# Properties predicted by machine learning for real and hypothetical materials

| compound | symmetry | theory | result |
|---|---|---|---|
| CaMg2P2 (calcium magnesium phosphide) | P-3m1 | ML-r2SCAN and r2SCAN+rVV10 | electronic permittivity 7.05 |
| SrGe2 (strontium germanide) | I41/amd | ML-DFT-r2SCAN | plasma energy in r2SCAN 3.49 eV |
| Rb3Nb3O6(AlO3)2 | P31m | ML-DFT-r2SCAN | mean electron mass 1.22 m_e |
| V4P15Sb (001) | P4/mmm | an ML model of the study of adsorption in HSE06+D4 (starting from r2SCAN's structures) | adsorption energy of H by HSE06+D4 -0.22 eV |